Estimated by a model fitted to DFT

ML-HSE06 predicts that a single Al atom replacing Hf paired with an extra O atom between lattice sites at nearest-neighbour distance in monoclinic HfO2 (remark: shallow levels aren't counted) has a transition level below conduction band (0/-1) of 4.21 eV.

ML-estimated HSE06 predicts that mobile interstitial Ge in the +4 charge state in AlAs (zinc-blende) has a long-range migration barrier of 2.09 eV.

ML-predicted HSE06 gives the B_Sn-C_O complex in rutile SnO2 in P42/mnm a fixed-charge binding energy (q = +3) of 4.26 eV.

ML-estimated HSE06 gives N on interstitial sites with charge 0 in Si (diamond-cubic) a migration enthalpy of 1.08 eV.

surrogate HSE06 predicts that interstitial Si carrying total charge +2 in ZnTe (zinc-blende) has an energy barrier for diffusion (excluding formation) of 0.99 eV.

ML-estimated r2SCAN predicts that Ru_i(0) in TiO2 (anatase) has a migration enthalpy of 1.36 eV.

ML-estimated r2SCAN gives vacancy-mediated As_Zn (V_Zn partner) [-1] in ZnS in F-43m (zinc-blende) a migration enthalpy of 1.99 eV.

ML-HSE06 predicts that Nb substituting for Ga paired with Sn at a Ga site in β-Ga2O3 has a complex binding energy with E_F at mid-gap of -0.66 eV.